Surrogate-model predictions

Calculations on a scandium dopant on a calcium site next to a native fluorine interstitial in calcium difluoride in Fm-3m, no. 225 with estimated hybrid DFT (HSE06) yield a binding energy of the complex (Sc_Ca^{•} + F_i^{×} ⇌ (Sc_Ca-F_i)^{•}, energy cost of separating the pair) of 0.08 eV.
Calculations on an iron dopant on a boron site next to a tantalum dopant on a boron site in h-boron nitride in P6_3/mmc, no. 194 with surrogate hybrid DFT (HSE06) yield a binding energy of the complex (neutral pair from neutral constituents, energy cost of separating the pair) of 1.81 eV.
Calculations on a germanium dopant on a gallium site next to a nitrogen-on-gallium antisite defect in wurtzite gallium mononitride with ML-hybrid DFT (HSE06) yield a binding energy of the complex (Ge_Ga^{•} + N_Ga^{••} ⇌ (Ge_Ga-N_Ga)^{•••}, energy cost of separating the pair) of -0.77 eV.
With ML-estimated hybrid DFT (HSE06), we obtain for a nitrogen dopant on an oxygen site next to a niobium dopant on a hafnium site in hafnium(IV) oxide in Pca2_1, no. 29 a binding energy of the complex (N_O′ + Nb_Hf′′ ⇌ (N_O-Nb_Hf)′′′, energy cost of separating the pair) of -0.13 eV.
With ML-estimated hybrid DFT (HSE06), we obtain for a substitutional beryllium impurity next to a substitutional indium impurity in c-elemental silicon a binding energy of the complex (Fermi energy at the valence band edge, energy cost of separating the pair) of 1.01 eV.
Calculations on a beryllium dopant on a silicon site next to a germanium dopant on a silicon site in α-quartz silicon(IV) oxide in P3_221, no. 154 with ML-predicted hybrid DFT (HSE06) yield a binding energy of the complex (Be_Si′′ + Ge_Si^{×} ⇌ (Be_Si-Ge_Si)′′, energy cost of separating the pair) of 0.14 eV.
Calculations on Sb on Al's site next to Sn on Al's site in wurtzite AlN in P63mc with ML-predicted hybrid DFT (HSE06) yield a binding energy of the complex (Fermi energy at the conduction band edge, energy cost of separating the pair) of 0.43 eV.
Calculations on a carbon dopant on an aluminum site next to a tungsten dopant on an aluminum site in sapphire (aluminum(III) oxide) with estimated hybrid DFT (HSE06) yield a binding energy of the complex (C_Al′′′ + W_Al′′ ⇌ (C_Al-W_Al)′′′′′, energy cost of separating the pair) of 1.79 eV.
Calculations on a cadmium dopant on a hafnium site next to a magnesium dopant on a hafnium site in hafnium zirconate in Pc, no. 7 (atomically ordered alloy) with surrogate hybrid DFT (HSE06) yield a binding energy of the complex (Cd_Hf′ + Mg_Hf′ ⇌ (Cd_Hf-Mg_Hf)′′, energy cost of separating the pair) of 0.83 eV.
With ML-predicted hybrid DFT (HSE06), we obtain for a beryllium dopant on a zirconium site next to a phosphorus dopant on an oxygen site in monoclinic zirconium(IV) oxide in P2_1/c, no. 14 a binding energy of the complex (Be_Zr^{×} + P_O^{•••••} ⇌ (Be_Zr-P_O)^{•••••}, energy cost of separating the pair) of 5.42 eV.
With surrogate hybrid DFT (HSE06), we obtain for a beryllium dopant on an indium site next to a silicon dopant on an indium site in bixbyite diindium trioxide in Ia-3, no. 206 a binding energy of the complex (Be_In^{•} + Si_In^{•} ⇌ (Be_In-Si_In)^{••}, energy cost of separating the pair) of 0.76 eV.
Calculations on a bismuth dopant on a carbon site next to a carbon vacancy in 4H-carborundum with ML-estimated hybrid DFT (HSE06) yield a binding energy of the complex (Bi_C^{•} + V_C^{••} ⇌ (Bi_C-V_C)^{•••}, energy cost of separating the pair) of 0.91 eV.